Estimates for ideal, clean interfaces

ScRh₃(111) on a TiSi₂(010) (Fddd) substrate was studied in estimated r²SCAN+rVV10, where its work per unit area to separate the interface into two free surfaces equals 4.28 J/m².
Within estimated r²SCAN+rVV10, Fd-3m LiZn(100) on P-4m2 InGaP2(100) [zincblende (110)] (remark: this method failed a lab check: work of separation) is found to have a work per unit area to separate the interface into two free surfaces of 1.39 J/m².
RhTe(101̄0) on a V₂AlC(0001) substrate was studied in estimated r²SCAN+rVV10, where its work per unit area to separate the interface into two free surfaces equals 3.62 J/m².
ThIr₅(112̄1) on a MgB₂(0001) substrate was studied in estimated r²SCAN+rVV10, where its work per unit area to separate the interface into two free surfaces equals 4.92 J/m².